Machine-learning estimates, not calculations

Task: estimate the surrogate HSE06 result for interstitial Fe in the +1 charge state in α-Al2O3.
Answer: migration barrier 2.67 eV

Q: What does ML-predicted HSE06 give for Hf in interstitial configuration with charge +4 in CaF2 (fluorite-type)?
A: The migration barrier is 2.98 eV.

Task: estimate the surrogate HSE06 result for Co interstitial in the +3 charge state in SiGe (ordered zinc-blende).
Answer: kinetic barrier to long-range diffusion 1.06 eV

Task: estimate the estimated r2SCAN result for vacancy-mediated Fe diffusion in CoSi2 (Fm-3m) (fluorite-type, on Co's site, paired with a vacancy of Co).
Answer: migration enthalpy 2.71 eV